Machine-learning estimates, not calculations

We ran ML-estimated HSE06 on the first-neighbour pair formed by Ge substituting for C and the Ga_C substitutional defect in diamond and found that its defect-pair binding energy for Ga_C(0) + Ge_C(0) → Ga_C–Ge_C(0) is -0.82 eV. We ran surrogate HSE06 on an extra, interstitial Ni atom beside a Ni_i interstitial in zinc-blende GaSb and found that its binding energy for E_F pinned at the conduction band's bottom is 0.11 eV. When Na on the Zn sublattice and a single Cl interstitial on neighbouring sites in wurtzite ZnO in P63mc is calculated with surrogate HSE06, the complex binding energy with E_F at the conduction band's bottom is 0.92 eV. When the 1NN complex of one Al atom in place of a host Zn atom with Ag occupying one Zn site in crystalline InGaZnO4, with Ga and Zn ordered in rows is calculated with ML-predicted HSE06 (remark: shallow levels aren't counted), the (+1/0) level measured from the valence band maximum is 0.64 eV. We ran ML-HSE06 on antimony at a germanium site next to tantalum substituting for germanium in rutile GeO2 (remark: shallow levels aren't counted) and found that its thermodynamic charge transition level (+2/0) from the valence band is 3.69 eV. We ran surrogate HSE06 on Sr on Zr's site next to interstitial O in baddeleyite (ZrO2) (remark: shallow levels aren't counted) and found that its -2/-4 level relative to the VBM is 2.86 eV. We ran estimated r2SCAN on Hf migration by the interstitial mechanism in LaAlO3 in R-3c (rhombohedral, charge +4) and found that its kinetic barrier to long-range diffusion is 2.99 eV. When a nearest-neighbor pair of P on the Si site and Lu on the Si site in 4H-SiC is calculated with surrogate HSE06, the reaction energy gain for Lu_Si(0) + P_Si(+1) → Lu_Si–P_Si(+1) is 0.28 eV. When interstitially diffusing Te in charge state 0 in zinc-blende BAs is calculated with surrogate HSE06, the long-range migration barrier is 1.97 eV. We ran estimated HSE06 on a nearest-neighbor pair of a Fe_i interstitial and a N_O substitution in alpha-Al2O3 in R-3c (remark: shallow levels aren't counted) and found that its E_C − ε(+5/+4) is 8.05 eV. We ran ML-estimated HSE06 on substitutional Li on the Hf sublattice next to N substituting for O in monoclinic HfO2 in P21/c and found that its charge-conserving binding energy for Li_Hf(0) + N_O(+4) → Li_Hf–N_O(+4) is 4.06 eV. When interstitial Co beside a Sn atom occupying a Cu site in cuprite (Cu2O) is calculated with ML-estimated HSE06, the binding energy of the +1 complex is 0.35 eV. We ran ML-HSE06 on indium in place of one magnesium atom next to a P_O substitution in rock-salt MgO (remark: shallow levels aren't counted) and found that its transition level above valence band (0/-1) is 6.44 eV. When Ta on the Al sublattice and W on the Al sublattice side by side in wurtzite AlN is calculated with surrogate HSE06, the binding energy of the -2 complex is 1.46 eV. We ran ML-predicted HSE06 on the nearest-neighbour configuration of the Te_N substitutional defect and Ga substituting for Si in beta-Si3N4 in P63/m and found that its pair binding energy (Ga_Si(0) + Te_N(+2) → Ga_Si–Te_N(+2)) is 1.88 eV. We ran ML-estimated HSE06 on an extra, interstitial copper atom next to a sodium atom at an interstitial site in romarchite (SnO) and found that its binding energy when E_F lies at the conduction band's bottom is -0.05 eV. When the Re_Mo-Re_Mo complex in 2H-MoS2 is calculated with ML-HSE06 (remark: shallow levels aren't counted), the (+2/+1) level measured from the valence band maximum is 0.43 eV. When the Ag_In-Zr_In complex in bixbyite In2O3 is calculated with ML-estimated HSE06 (remark: shallow levels aren't counted), the thermodynamic 0/-1 level above the valence band is 1.09 eV. When Ag at a Si site paired with a Sn_Si substitution in diamond cubic Si is calculated with ML-HSE06, the association energy for Ag_Si(0) + Sn_Si(0) → Ag_Si–Sn_Si(0) is 0.29 eV. We ran surrogate HSE06 on B substituting for Si directly beside Hf on the Si sublattice in low quartz (SiO2) and found that its defect-pair binding energy for B_Si(0) + Hf_Si(0) → B_Si–Hf_Si(0) is 0.52 eV. When Mo at a site normally held by Ga in the first coordination shell of the Be-on-Ga substitution in zinc-blende GaAs is calculated with estimated HSE06, the complex binding energy, Be_Ga(-1) + Mo_Ga(+1) → Be_Ga–Mo_Ga(0) is 0.31 eV. We ran ML-predicted HSE06 on a complex of an empty O lattice site and W on the Hf sublattice at nearest-neighbour separation in Hf0.5Zr0.5O2 in hafnia's polar orthorhombic form, with Hf and Zr in alternate (001) planes and found that its energy lowering upon pairing, W_Hf(-1) + v_O(0) → W_Hf–v_O(-1) is 1.05 eV. When the first-neighbour pair formed by I substituting for O and substitutional Cl on the O site in anatase TiO2 is calculated with estimated HSE06, the pair binding energy at total charge +6 is -0.32 eV. We ran ML-estimated HSE06 on the Cu_Ga-F_N pair in wurtzite GaN in P63mc (remark: shallow levels aren't counted) and found that its +1/0 ionization level above the VBM is 0.72 eV.